Estimates, from a fitted model

# ML-estimated average atomic volume [Å³]; ML-estimated Debye temperature [kelvin]; ML-estimated hardness [HV]
InTeF5 | 16.37 200 213
Yb6Mg(SiSe7)2 | 24.1 210 337
Na9Mn3Sb8O28F | 12.29 450 409
Sr9Rb5Cr7O21F2 | 14.75 410 662
GaSbAu | 21.9 210 386
LiH5P2O6Cl4 | 14.45 280 111
Fe2Nd4O10Sr | 13.31 420 789
Fe3Sb4(OF)6 | 14.84 310 313
Au2H16C6Se5Pt2 | 13.04 170 147
CeIrAl | 20.0 210 743
Sr3Y3Si2Rh3O16 | 12.41 460 1088
Ba2Pr2Fe4O11 | 12.91 430 725
Fe2CrSe6 | 19.20 280 303
LuPt6Ge6 | 16.53 240 649
Mg2VH4F13 | 11.44 350 220
SrLaO3 | 16.67 360 505
KLi6NbO6 | 10.18 610 450
I10H7F2N3O0.85Na0.15 | 23.2 130 80
Ge3B | 16.71 390 683
Rb2NbLiO4 | 18.13 240 220
P4/nmm NbP2 | 15.55 600 1110
Mn2H13C17N8O5 | 11.46 300 242
Rh0.95Ru0.05Se2 | 18.04 260 520
P63mc LiIn4Pt3 | 18.18 220 341